Output of a DFT surrogate for known or invented materials

We ran ML-HSE06 on the O10Sr5V2 (110) surface (Cmc2_1) (from the bulk band edges) and found that its ionisation energy is 5.4 eV.
We ran ML-r2SCAN+rVV10 on the Cu(100)–single-layer SnS2 interface and found that its unrelaxed interfacial cleavage energy is 3.9 J/m².